Estimates, from a fitted model

ML-estimated band-gap energy [eV]
Al0.1Cd0.93Sb0.07Te0.9 is 1.40
La6Mn3V4Co5O30 is 1.43
KLaSiS4 is 3.86
Sc3AlCuS7 is 1.93
Rb3GdAs2O8 is 5.04
Ba0.2Cd0.8Se3 is 1.73
Zn0.48Hg0.52Se is 0.77
BaMn1.96Mg0.04As2 [I4/mmm] is 0.84
CdGeSe3 is 2.02
Zn0.94Ca0.06O [P6_3mc] is 3.30
CuCSNCl0.0003I0.0097 is 3.84
Zn0.1Ca2.9P2 is 1.81
Ga2SnPbS6 is 2.08
CdInSbO is 0.45
EuV0.95Cr0.05O4 is 3.14
BaCe2EuO6 is 3.49
Cu1.95ZnGe0.37Si0.608Sn0.032Se4 is 1.67
CrC2Cl11 is 2.97
Y4TiSe3.97S0.03O4 is 0.29
Tl2CuS2 is 0.87
Fe7RhGeO8 is 1.30
SrCe3Mn3MoO12 is 1.62
BaGeS3 is 3.06
KSr2Al(ON2)4 is 4.47
Al2SnTe is 1.40
Cr2HgSe0.25S3.75 is 1.31
Yb2Co2O5 is 2.79
Sc4CuBr6 is 1.05
BaPd3O4 is 0.41
K3Rb3Fe2F12 is 3.84
Cd0.714Ga0.1833Ge0.0117S is 2.60
YOI is 4.64